Ba0.5Ca0.5SnO3/La0.5Y0.5Sc0.5Lu0.5O3 on PbSn0.75Ti0.25O3(001) was studied in an ML model of a dielectric-dependent hybrid + SOC (remark: this method failed a lab check), where its valence band step from La0.5Y0.5Sc0.5Lu0.5O3 to Ba0.5Ca0.5SnO3 equals -1.12 eV.

Within ML-r²SCAN, Sc2AgPdRhO7 (P2_1/c, no. 14) is found to have an effective mass of a hole (m*h) of 2.97 m_0.

Within ML-HSE06 on a learned potential's paths, V_Sc migration in Sc2Te3 (R-3m, no. 166) (ion charge: 3, path: the easiest) is found to have a barrier height for migration of 1.27 eV.

Within ML-r²SCAN, Cu4Bi2O (Cmcm, no. 63) is found to have an estimated band gap of 0.00 eV.

Within ML-r²SCAN+rVV10, monolayer GaTe on Ru(0001) is found to have an unrelaxed work of separation W_sep of 1.37 J/m^2.

Within ML-r²SCAN+rVV10, W(110) on Ta3N5(011) (pseudobrookite structure) (remark: this method failed a lab check) is found to have a work of separation of 2.61 J/m^2.

Pb2TlO (C2, no. 5) was studied in ML-rev-vdW-DF2, where its estimated band gap equals 0.00 eV.

the GaAs/AlSb0.0625As0.9375 heterojunction, coherently strained to (001)-oriented InP was studied in ML-HSE06 + SOC (remark: this method failed a lab check), where its conduction band step from GaAs to AlAs0.9375Sb0.0625 equals 0.38 eV.

Within an ML model of a dielectric-dependent hybrid + SOC, the BiScO3/PbGe0.5Ti0.5O3 heterojunction, coherently strained to (001)-oriented PbTi0.5Ge0.5O3 (remark: this method failed a lab check) is found to have a conduction band step from BiScO3 to PbTi0.5Ge0.5O3 of -0.27 eV.

Within ML-r²SCAN, PdTe on top of 4H-SiC(0001) is found to have an interfacial energy γ of 1.21 J/m^2.

Within ML-r²SCAN+U, ZnCoF4 (P2_1/c, no. 14) is found to have an elastic shear modulus of 38.1 GPa.

CuS2F5 (P-1, no. 2) was studied in ML-r²SCAN+U+rVV10, where its bulk modulus equals 20.7 GPa.

Within ML-r²SCAN, the (210) surface plane of Hf4NiGa (P4/mcc, no. 124) is found to have an oxygen adsorption energy calculated with the r²SCAN functional of -3.58 eV.

amorphous Ba20.4Al14Si8.1O57.5 was studied in ML-r²SCAN with HSE06's shift (remark: a learned potential made the glass; this method failed a lab check), where its estimated optical band gap (Tauc) equals 5.24 eV.

The (10-1) surface of Rh2GeS5 (C2) was studied in ML-r²SCAN, where its surface formation energy equals 0.60 J/m^2.

Within ML-r²SCAN, Y2Sr4Co (P2/m) is found to have a formation enthalpy of 0.10 eV per atom.